Estimated by a model fitted to DFT

formula & space group & case & theory & remark & result \\
\hline
α-quartz SiO2 & P3221 & Cu interstitial beside substitutional Re on the Si sublattice & estimated HSE06 & shallow levels aren't counted & energy of the 0/-1 transition above the valence band top 6.31 eV \\
4H-SiC & - & nearest-neighbor pair of sulfur substituting for carbon and fluorine on the carbon site & ML-estimated HSE06 & - & complex binding energy, F_C(+1) + S_C(0) → F_C–S_C(+1) 1.61 eV \\
alpha-Al2O3 & R-3c & P occupying one Al site with an interstitial Li atom as its nearest neighbour & estimated HSE06 & - & binding energy of the neutral pair 2.99 eV \\
HfO2 & Pca21 & extra O atom between lattice sites and W on the Hf sublattice on neighbouring sites & surrogate HSE06 & - & Fermi-level-dependent binding energy at the host's own trapped hole's level -1.22 eV \\